Output of a DFT surrogate for materials that may not exist (not calculations):

When intermetallic Ca₆MgIn₇ (P6/mmm, #191) is calculated with ML-r2SCAN, the LSPR quality factor −ε′/ε″ (λ = 633 nm) is 0.8. We ran ML-r2SCAN on intermetallic Ba₂MgPt₄Ga₃ (P4̄m2, #115) and found that its LSPR quality factor −ε′/ε″ (λ = 633 nm) is 0.6. We ran ML-r2SCAN on intermetallic V₁₄HfRu (Cmmm, #65) and found that its LSPR quality factor −ε′/ε″ (λ = 633 nm) is 0.0. We ran ML-r2SCAN on Ba₈Al₄GaGe₂AsAu₅ (P3m1, #156) and found that its LSPR quality factor −ε′/ε″ (λ = 633 nm) is 0.0.